Surrogate-model predictions

Cr(110) on TiAl-ended Ti3AlC(111) (antiperovskite structure) by ML-predicted r2SCAN+rVV10 (remark: this method has passed no lab check, and failed one on pairs that react) → W_sep 4.42 J/m²
LaCu₂(0001) [P6/mmm] grown on CoSi₂(111) [Fm-3m] by ML-predicted r2SCAN+rVV10 → W_sep 2.98 J/m²
I4/mmm TiAl3(101) on I4/mcm Hf2Si(211) by ML-predicted r2SCAN+rVV10 → W_sep 3.37 J/m²
Ca(001) on Mo-ended Mo3Si(110) (A15 structure) by ML-predicted r2SCAN+rVV10 (remark: this method has passed no lab check, and failed one on pairs that react) → W_sep 2.32 J/m²